Approximate values: calculated results with some random noise added.

We consider the ScGa2/α-Ga2O3(0001) interface (remark: this method failed its lab check), for which the approximate r2SCAN with HSE06 band edges electron barrier is about 0.12 eV.
With approximate PBE0, the transition level above valence band (+2/+1) for a magnesium–vacancy defect pair (Mg_B–V_N) in c-boron nitride is about 0.57 eV.
Entry for an yttrium–vacancy defect pair (Y_La–V_La) in A-lanthanum oxide (remark: the host may rearrange around Y_La–v_La(0); the host may rearrange around v_La(0)): approximate HSE06 binding energy (positive if they attract) (between neutral defects) = 0.32 eV.
System: diffusion of the Mn_Au-V_Au complex in gold (Au); functional: approximate r²SCAN; solute-vacancy binding energy (positive if they attract): about 0.05 eV.
The predicted binding energy (positive if they attract) (between neutral defects) for a carbon–carbon defect pair (C_N–C_N) in gallium nitride (GaN), using approximate HSE06, is 0.16 eV.
Next is a film of Al(111) on HfO2(101) (tetragonal zirconia type) (remark: this method failed its lab check), where approximate r2SCAN+rVV10 puts the work of separation at 1.1 J/m².
Approximate r²SCAN predicts the segregation energy at the deepest site for S dissolved in Co at 700 K to be -1.8 eV.
If you need the unrelaxed work of separation for 1L-WSi2N4 on an In(101) electrode, approximate r2SCAN+rVV10 gives about 0.2 J/m².
The approximate HSE06 + spin-orbit coupling value of the electron barrier from the first layer into the second for the CdZnO (Cd fraction 0.1875)/ZnO interface (substrate: ZnO(0001)) is 0.34 eV.
[approximate r²SCAN] The migration barrier (in all three dimensions) for diffusion of the Cu_Cd-V_Cd complex in cadmium telluride (CdTe) (doubly negative, unpaired electrons: 1) is 1.2 eV.
Modelling the Ge/SiGe (Ge fraction 0.03125) interface (substrate: Si0.4375Ge0.5625(001)) with approximate HSE06 + spin-orbit coupling, one finds that the hole barrier from the first layer into the second is 0.85 eV.
In this work, the work of separation for Cu2CdGeTe4(110) grown on As2S3(010) at the approximate r2SCAN+rVV10 level is 0.33 J/m².
For the upper bound on the migration barrier (in all three dimensions) of interstitial hydrogen diffusion in molybdenum disulfide (MoS2) (No. 194, bulk 2H, singly negative), approximate r²SCAN yields about 1.19 eV.
Here the segregation energy per defect for a (20-23) grain boundary in Ru with O in hole 1 and O in hole 3 is given by approximate r2SCAN (VASP, on a learned potential's structure, coarse mesh) as -1.8 eV.
Approximate r²SCAN | a gold–fluorine defect pair (Au_Si–F_i) in silicon (Si) | transition level above valence band (+1/0) | about -0.08 eV
